Estimates from a network trained on simulations for known or invented materials

Task: estimate the ML-r2SCAN result for VRhCuSn (F-43m).
Answer: ħω_p (intraband, unscreened) 2.67 eV

Q: What does ML-r2SCAN give for Sr28Th3Ga14N9 (Cm)?
A: The ħω_p (intraband, unscreened) is 1.12 eV.